Compound	Symmetry	Case	Theory	Result
K2WO4	P-1	-	ML-r2SCAN	highest polar longitudinal frequency 936 cm-1
KBaCrF6	P21/c	-	ML-r2SCAN+U	distance to the next conduction band of its spin 0.00 eV
monoclinic Ag1 Ga2 Sn1	C2/c, no. 15	-	ML-r2SCAN	elastic constant (C11) 85 GPa
MgMoO4	Cmcm	at 300 K	ML-r2SCAN	four phonon percent of heat carrying phonons scattering 5.9
monoclinic La1 Rh9 Y2	C2/m, no. 12	-	ML-r2SCAN	interband ε2 (1.25 eV) 49.6
Zn2PdS4	P4122	-	ML-r2SCAN	hydrostatic bulk modulus 90 GPa
Y2Ru3Pd	R-3m	-	ML-r2SCAN	unscreened plasma energy of free electrons 3.50 eV
tetragonal Cr1 Si3 Tc4	I4/mcm, no. 140	-	ML-r2SCAN	resistivity times mean free path along best axis 14.9 ×10⁻¹⁶ Ω m²
La2Zr2O5Se2	I4/mmm	-	ML-r2SCAN	elastic constant (C66) 78.6 GPa
orthorhombic Li8 S1 Sb2	Immm, no. 71	-	ML-r2SCAN shifted to the HSE06 gap	refractive index at 589 nm 3.04
orthorhombic Bi2 K4 Mg1	C222$_1$, no. 20	-	ML-r2SCAN+rVV10 shifted to the HSE06 gap	refractive index at 589 nm (along c) 3.65
tetragonal Cr2 Mn1 Pd9	P4/mmm, no. 123	-	ML-r2SCAN	spin polarisation of current 4 %
trigonal Cl6 K1 Sc1 Sr1	P$\bar{3}$1c, no. 163	-	ML-r2SCAN+rVV10	hole mass (in the ab plane) 16.1 m_e
tetragonal Ca8 Ga3 Sn12 W16 Zn1	P$\bar{4}$m2, no. 115	-	ML-r2SCAN	absorption of a small sphere in water (700 to 1350 nm) 4.11 μm²/μm³
MnH8C6O4	P-1, triclinic	-	ML-r2SCAN+rVV10	predicted least direct gap 2.88 eV
orthorhombic Al1 Bi1 C1 Y4	Cmcm, no. 63	-	ML-r2SCAN	interband ε2 (1.5 eV) 17.9